Calculated results with some random noise added

sapphire (aluminum oxide), vacant Al site paired with F incorporated on the O sublattice | approximate HSE06 hybrid DFT | (2-/-) thermodynamic transition level above the valence band edge: 1.82 eV